# Properties predicted by machine learning

Within ML-r2SCAN, Co₅Zr₄Sb₅(130) [No. 82] (from the bulk band edges) is found to have a valence band maximum below the vacuum level of 4.40 eV. Within ML-r2SCAN, SrTiP₂O₈(20-1) [No. 15] (from the bulk band edges) is found to have a valence band maximum below the vacuum level of 8.34 eV. Within ML-HSE06, the (001) surface of Ag2GeO3 [P212121] (from the bulk band edges) is found to have a valence band maximum below the vacuum level of 6.64 eV. Within ML-r2SCAN, AlNa₂F₅(110) [No. 123] (from the bulk band edges) is found to have a valence band maximum below the vacuum level of 8.02 eV.